Machine-learning estimates, not calculations

ML-estimated r2SCAN+rVV10 run on Rh(111) on top of TiC(110) (remark: this method has passed no lab check, and failed one on pairs that react) finished: interfacial cleavage energy = 5.11 J/m2
ML-estimated r2SCAN+rVV10 run on Cmcm SnSe(010) on P6222 CrSi2(10-10) finished: work of separation (WoS) = 1.61 J/m2
ML-estimated r2SCAN+rVV10 run on Fd-3m LuIr2(110) on Fm-3m Co(110) finished: work of separation (WoS) = 3.66 J/m2
ML-estimated r2SCAN+rVV10 run on Im-3m Cs(111) on P-6m2 WN(0001) finished: work of separation (WoS) = 1.93 J/m2
ML-estimated r2SCAN+rVV10 run on P21/c Mg3P2O8(011) on C2/c GdNbO4(010) finished: work of separation (WoS) = 0.82 J/m2
ML-estimated r2SCAN+rVV10 run on Pnnm InS(101) on R-3 Ba2BiSbO6(0001) finished: work of separation (WoS) = 0.89 J/m2
ML-estimated r2SCAN+rVV10 run on F-43m GaAs(100) on P-42m AgIn5Se8(001) finished: work of separation (WoS) = 1 J/m2
ML-estimated r2SCAN+rVV10 run on Pm-3m NbRh3(111) on Fm-3m Co2MnSn(111) finished: work of separation (WoS) = 4.46 J/m2
ML-estimated r2SCAN+rVV10 run on Pm-3n W(110) on R-3m KPrO2(10-14) (remark: this method failed a lab check: work of separation) finished: work of separation (WoS) = 1.29 J/m2
ML-estimated r2SCAN+rVV10 run on Fm-3m Ar(111) on Fm-3m Cs2PbCl6(111) finished: work of separation (WoS) = 0.09 J/m2
ML-estimated r2SCAN+rVV10 run on P4/nmm ZrS(001) on I41/amd Mg2NF(001) (remark: this method failed a lab check: work of separation) finished: work of separation (WoS) = 0.65 J/m2
ML-estimated r2SCAN+rVV10 run on C2/c Cu6Sn5(100) on Fm-3m Au(111) finished: work of separation (WoS) = 2.02 J/m2
ML-estimated r2SCAN+rVV10 run on P6222 NbGe2(10-10) on Cmcm SrSn(010) finished: work of separation (WoS) = 1.63 J/m2
ML-estimated r2SCAN+rVV10 run on Ca(001) on top of B-terminated AlB2(0001) (remark: this method has passed no lab check, and failed one on pairs that react) finished: interfacial cleavage energy = 2.8 J/m2
ML-estimated r2SCAN+rVV10 run on Pnnm RuAs2(010) on P-3m1 SrMg2N2(0001) finished: work of separation (WoS) = 1.11 J/m2
ML-estimated r2SCAN+rVV10 run on R-3m NaLuS2(10-14) on I-42d CuAlS2(110) finished: work of separation (WoS) = 0.75 J/m2
ML-estimated r2SCAN+rVV10 run on Pnma Sr2Si(001) on P4/nmm NdOCl(001) finished: work of separation (WoS) = 0.46 J/m2
ML-estimated r2SCAN+rVV10 run on P42/nmc Nb4O5(201) on P63/mmc NiSb(0001) finished: work of separation (WoS) = 2.35 J/m2
ML-estimated r2SCAN+rVV10 run on Hf(0001) on top of MgGa2O4(001) (remark: this method failed a lab check: a work of adhesion's change between two substrates) finished: interfacial cleavage energy = 2.28 J/m2
ML-estimated r2SCAN+rVV10 run on P4/mmm TiAlN2(110) [rock salt (100)] on F-43m TiPtGe(100) (remark: this method failed a lab check: work of separation) finished: work of separation (WoS) = 1.86 J/m2
ML-estimated r2SCAN+rVV10 run on Pnma IrGe(001) on Pm-3m Ti3InN(100) finished: work of separation (WoS) = 3.71 J/m2
ML-estimated r2SCAN+rVV10 run on Mo(110) on top of Hf-terminated SrHfO3(010) (remark: this method failed a lab check: a work of adhesion's change between two substrates) finished: interfacial cleavage energy = 1.77 J/m2
ML-estimated r2SCAN+rVV10 run on R-3m RbSmSe2(0001) on Fm-3m Xe(100) finished: work of separation (WoS) = 0.11 J/m2
ML-estimated r2SCAN+rVV10 run on Pnma TiSi(110) on Pnma Na2S5(011) (remark: this method failed a lab check: work of separation) finished: work of separation (WoS) = 1.69 J/m2
ML-estimated r2SCAN+rVV10 run on Pa-3 CuS2(100) on Fm-3m MgO(100) (remark: this method failed a lab check: work of separation) finished: work of separation (WoS) = 0.54 J/m2
ML-estimated r2SCAN+rVV10 run on C2/m Lu2Si2O7(110) on R-3m YOF(0001) finished: work of separation (WoS) = 1.21 J/m2
ML-estimated r2SCAN+rVV10 run on I4/mmm NbGa3(112) on P21/c Sr2B2O5(001) (remark: this method failed a lab check: work of separation) finished: work of separation (WoS) = 0.92 J/m2
ML-estimated r2SCAN+rVV10 run on P63/mmc MnSb(10-10) on C2/m Ga2O3(100) (remark: this method failed a lab check: work of separation) finished: work of separation (WoS) = 0.32 J/m2
ML-estimated r2SCAN+rVV10 run on Fm-3m CsF(100) on I4/mmm XeF2(101) finished: work of separation (WoS) = 0.27 J/m2
ML-estimated r2SCAN+rVV10 run on C2/m Ni3Sn4(100) on Fm-3m RbF(100) (remark: this method failed a lab check: work of separation) finished: work of separation (WoS) = 0.69 J/m2
ML-estimated r2SCAN+rVV10 run on Im-3m Ta(110) on Pnma SrCaSi(100) (remark: this method failed a lab check: work of separation) finished: work of separation (WoS) = 1.41 J/m2
ML-estimated r2SCAN+rVV10 run on P42/mnm Ti2N(110) on I41md TaAs(103) finished: work of separation (WoS) = 3.32 J/m2